ML-r²SCAN+rVV10 gives amorphous Si13Ge5Se59Te23 (remark: a learned potential made the glass) a density ρ of 4.29 g/cm3.
ML-r²SCAN+rVV10 gives amorphous Zn42Te40In18 (remark: a learned potential made the glass) a density ρ of 5.75 g/cm3.
ML-r²SCAN+rVV10 gives amorphous As48Si25Te27 (remark: a learned potential made the glass) a density ρ of 4.46 g/cm3.
ML-r²SCAN+rVV10 predicts that amorphous Fe oxynitride with 8% N (remark: a learned potential made the glass) has a density ρ of 5.23 g/cm3.
ML-r²SCAN+rVV10 gives amorphous Si24Te62Se14 (remark: a learned potential made the glass) a density ρ of 4.53 g/cm3.
ML-r²SCAN+rVV10 predicts that amorphous 73.4SiO2–20.2ZrO2–6.4P2O5 (mol%) (remark: a learned potential made the glass) has a density ρ of 2.73 g/cm3.
ML-r²SCAN+rVV10 gives amorphous Se13Ga22Ge5Te60 (remark: a learned potential made the glass) a density ρ of 5.30 g/cm3.
ML-r²SCAN+rVV10 predicts that amorphous As39Sb61 (remark: a learned potential made the glass) has a density ρ of 5.86 g/cm3.
ML-r2SCAN predicts that amorphous Zr72Bi12Ni16 (remark: a learned potential made the glass) has a density ρ of 7.43 g/cm3.
ML-r²SCAN+rVV10 gives amorphous 91.3HfO2–4.3La2O3–4.3Y2O3 (mol%) (remark: a learned potential made the glass) a density ρ of 8.88 g/cm3.
ML-r²SCAN+rVV10 predicts that amorphous 53Y2O3–47P2O5 (mol%) (remark: a learned potential made the glass) has a density ρ of 4.06 g/cm3.
ML-r²SCAN+rVV10 predicts that amorphous 49.6Lu2O3–28.8ZrO2–10.4Nb2O5–11.2SiO2 (mol%) (remark: a learned potential made the glass) has a density ρ of 7.54 g/cm3.
ML-r²SCAN+rVV10 predicts that amorphous 55.7SnO2–35ZnO–5.5Ga2O3–3.8Al2O3 (mol%) (remark: a learned potential made the glass) has a density ρ of 6.06 g/cm3.
ML-r2SCAN gives amorphous Ni79B13Mo8 (remark: a learned potential made the glass) a density ρ of 8.85 g/cm3.
ML-r²SCAN+rVV10 predicts that amorphous Si0.91Na0.09O0.525N0.893 (remark: a learned potential made the glass) has a density ρ of 2.80 g/cm3.
ML-r2SCAN gives amorphous Fe73B13Co14 (remark: a learned potential made the glass) a density ρ of 7.62 g/cm3.
ML-r2SCAN gives amorphous Zr55Co27Ti18 (remark: a learned potential made the glass) a density ρ of 6.75 g/cm3.
ML-r²SCAN+rVV10 predicts that amorphous 48.8Bi2O3–42.5PbO–8.7Nb2O5 (mol%) (remark: a learned potential made the glass) has a density ρ of 7.94 g/cm3.
ML-r²SCAN+rVV10 gives amorphous 43.7Al2O3–24.4Sc2O3–31.9SrO (mol%) (remark: a learned potential made the glass) a density ρ of 3.56 g/cm3.
ML-r²SCAN+rVV10 predicts that amorphous Sn0.97Al0.03O0.137N1.232 (remark: a learned potential made the glass) has a density ρ of 6.64 g/cm3.
ML-r²SCAN+rVV10 predicts that amorphous Co91La9 oxide (remark: a learned potential made the glass) has a density ρ of 5.83 g/cm3.
ML-r²SCAN+rVV10 predicts that amorphous 78.6HfO2–15.6Al2O3–5.8ZrO2 (mol%) (remark: a learned potential made the glass) has a density ρ of 7.99 g/cm3.
ML-r²SCAN+rVV10 predicts that amorphous Ge24Si24Se52 (remark: a learned potential made the glass) has a density ρ of 3.91 g/cm3.
ML-r²SCAN+rVV10 gives amorphous 54.2HfO2–25.3SrO–10.2Y2O3–10.2Nb2O5 (mol%) (remark: a learned potential made the glass) a density ρ of 6.77 g/cm3.